Fr2O (Fm-3m), (110) surface | ML-r²SCAN+rVV10 | ionization energy 1.89 eV
CsBi2Pb3AuSe6 (P21), (010) surface | ML-r²SCAN+rVV10 | ionization energy 4.72 eV
SrGe(BO3)2 (R-3), (10-14) slab | ML-r2SCAN | ionization energy 6.64 eV
CsBiO(SO4) (P-1), (100) surface | ML-r2SCAN | ionization energy 6.01 eV
GaSiSe3 (P-31m), (0001) slab | ML-r2SCAN | ionization energy 6.04 eV
Zn3CdTeS3O8 (C2/m), (1 0 -1) slab | ML-r2SCAN | ionization energy 5.87 eV
CaYPS (R3m), (21-31) slab | ML-r²SCAN+rVV10 | ionization energy 4.26 eV
Te2Si3O12 (P2_1), (1 0 0) slab | ML-r2SCAN | ionization energy 8.08 eV
AlNbO4 (P2/c), (1 1 -1) slab | ML-r2SCAN | ionization energy 7.55 eV
Cu2SnTeS2 (Imm2), (0 1 0) slab | ML-r2SCAN | ionization energy 4.81 eV
HfVBr6 (R3), (0001) slab | ML-r²SCAN+rVV10 | ionization energy 5.68 eV
ZnBeSe2 (Pna2_1), (0 1 0) slab | ML-r2SCAN | ionization energy 6.16 eV
BiGdO3 (Cmc21), (010) surface | ML-r2SCAN | ionization energy 5.08 eV
GaCrF5 (C2/c), (1 0 0) slab | ML-r²SCAN+U | ionization energy 5.73 eV
Y2MnSbO7 (Imma), (1 0 3) slab | ML-r2SCAN | ionization energy 4.91 eV
ZnMg2N2 (R-3m), (10-17) slab | ML-r2SCAN | ionization energy 4.06 eV
Li2Co3O6 (C2/m), (1 0 -1) slab | ML-r²SCAN+U+rVV10 | ionization energy 5.69 eV
MnSb2O6 (P4_2/mnm), (1 1 1) slab | ML-r2SCAN | ionization energy 5.58 eV
wolframite-type InNbO4, (2 1 -1) slab | ML-r2SCAN | ionization energy 7.29 eV
BeMoO4 (C222), (1 1 0) slab | ML-r2SCAN | ionization energy 8.57 eV
LiScSe2 (P-3m1), (0001) slab | ML-r2SCAN | ionization energy 3.84 eV
Cs4Zn3F10 (Cmce), (1 1 1) slab | ML-r2SCAN | ionization energy 6.04 eV
MgBe4CN2 (R-3m), (10-14) slab | ML-r2SCAN | ionization energy 3.38 eV
K2Mg6NiGeAs6S24 (C2/c), (110) surface | ML-r2SCAN | ionization energy 5.33 eV
HfRuTe (F-43m), (110) surface | ML-r2SCAN | ionization energy 3.78 eV
Bi2WO6 (C2), (1 0 0) slab | ML-r2SCAN | ionization energy 7.02 eV
RhO(OH) (Pbca), (0 0 1) slab | ML-r²SCAN+rVV10 | ionization energy 4.74 eV
BaMn3Ge3O10 (Cc), (0 1 0) slab | ML-r²SCAN+U | ionization energy 5.10 eV
BiZnAlSe4 (P4/nnc), (1 1 0) slab | ML-r2SCAN | ionization energy 5.45 eV
C11H12ClO4P (P-1), (011) surface | ML-r²SCAN+rVV10 | ionization energy 6.03 eV
Cs2Li2CuGaSe4 (Ibam), (0 0 1) slab | ML-r2SCAN | ionization energy 1.93 eV
Na3AlO3 (C2/m), (11-1) surface | ML-r2SCAN | ionization energy 4.01 eV